Output of a DFT surrogate for real and hypothetical materials.

monolayer WS2 supported on Nb(110)
functional: ML-r²SCAN+rVV10
unrelaxed work of separation W_sep: 1.78 J/m²